# Machine-learning estimates for materials that may not exist

We ran ML-HSE06 on Ga$_5$Se$_2$S$_3$Cl$_5$ in P3m1, trigonal and found that its predicted band gap is 2.77 eV. When Ta$_3$Mo$_4$C$_2$ in I4/mmm, tetragonal is calculated with ML-r2SCAN, the bulk modulus is 280 GPa. When dilute-limit C incorporation in fcc Al is calculated with ML-r2SCAN, the heat of solution from its element is 1.55 eV. We ran ML-r2SCAN on NaVN$_2$ in R32, rhombohedral and found that its electron effective mass is 0.98 m_e.